Q: What does ML-r2SCAN+rVV10 give for Sc(0001) on Nb2O5(111) (B-type pentoxide structure) (remark: this method failed a lab check)?
A: The ideal work of separation is 3.92 J/m^2.

Task: estimate the ML-r2SCAN+rVV10 with HSE06 band edges result for P63/mmc Ta2AlC(0001) deposited on P42/mnm GeO2(100) (remark: this method failed a lab check).
Answer: barrier height Φ_Bn -0.09 eV

Q: What does ML-r2SCAN+rVV10 give for amorphous Si41B24Al22La13 oxide (remark: a learned potential made the glass)?
A: The Young's modulus E is 64 GPa.

Q: What does ML-DFT-r2SCAN give for the (11-23) surface of LiLuPt2Be8 [R3m] (from the bulk band edges)?
A: The ionisation energy is 4.43 eV.

Task: estimate the ML-r2SCAN+rVV10 with HSE06 band edges result for R-3m Bi(0001) deposited on P-3m1 La2O3(01-11) (remark: this method failed a lab check).
Answer: barrier height Φ_Bn 2.89 eV

Task: estimate the ML-DFT-r2SCAN result for Mg/Sc site exchange in Sc3MgRu2 [P4/mmm] (charge: 0).
Answer: ΔE for site exchange of a nearby atom pair 1.03 eV

Q: What does ML-DFT-r2SCAN give for NaZn(TeO4)F [C2/c]?
A: The clamped-ion dielectric permittivity ε(∞) is 3.13.

Q: What does ML-r2SCAN+rVV10 give for amorphous Sn54Sb46 oxide (remark: a learned potential made the glass)?
A: The energy of formation ΔE_f is -1.62 eV per atom.